{"formula": "Pd₇SiGe₂", "sg": "I4/mmm, No. 139", "xc": "ML-r²SCAN", "sunlight absorbed by an opaque piece [%]": 39}
{"formula": "Cs3Pa3As2P4", "sg": "P-3m1", "xc": "ML-HSE06", "estimated least direct gap with spin-orbit coupling [eV]": 1.5}
{"formula": "Ca3Ni4Zn4", "sg": "I-43m", "xc": "ML-r²SCAN", "volume [Å³ per atom]": 18}
{"formula": "Ta₅HfN₆", "sg": "C2/m, No. 12", "xc": "ML-r²SCAN", "highest plasma frequency [eV]": 8.6}
{"formula": "BaZnBi", "sg": "Imm2, No. 44", "xc": "ML-r2SCAN+rVV10", "Debye temperature [K]": 181}
{"formula": "Th5Pt4Cd", "sg": "P4/mbm", "xc": "ML-r²SCAN", "sunlight absorbed by an opaque piece [%]": 36}
{"formula": "Bi2TeS2", "sg": "R3m", "case": "Pm on Bi's site, in the growth that favours it most", "xc": "ML-r2SCAN+rVV10 with HSE06 band edges", "remark": "further charges may be stable", "formation energy with Fermi level at valence band top (charge +2) [eV]": 0.7}
{"formula": "La₇Al₄B₃₆", "sg": "I4/mmm, No. 139", "xc": "ML-r²SCAN", "colour CIELAB (L*)": 62}
{"formula": "Na₆CePt₃Br₁₄Cl₆", "sg": "C2/c, No. 15", "xc": "ML-r2SCAN+rVV10 shifted to the HSE06 gap", "direct absorption at 589 nm [per μm]": 0}
{"formula": "Ti₃V₃PtRh", "sg": "Cmcm, No. 63", "xc": "ML-r²SCAN", "cohesive energy [eV/atom]": 5.4}
{"formula": "B₂OH₄", "sg": "C2/c, No. 15", "xc": "ML-r2SCAN+rVV10", "widest phonon gap [cm-1]": 1102}
{"formula": "SrTlFeF₇", "sg": "Cc, No. 9", "xc": "ML-r2SCAN+U", "distance to the next valence band of its spin [eV]": 0.09}
{"formula": "HoV₆Sn₆", "sg": "P6/mmm, No. 191", "xc": "ML-r²SCAN", "lowest plasmon [eV]": 17}
{"formula": "BiZrO₄", "sg": "P-1, No. 2", "case": "T/K = 300", "xc": "ML-r²SCAN", "lattice thermal conductivity in 100 nm grains [W/(m K)]": 2.0}
{"formula": "Gd₄Mg₆B₁₀P₅Ir₂₅", "sg": "R3m, No. 160", "xc": "ML-r²SCAN", "interband ε2 (1 eV)": 27}
{"formula": "V₃Au₂", "sg": "I4/mmm, No. 139", "xc": "ML-r²SCAN", "cohesive energy [eV/atom]": 4.3}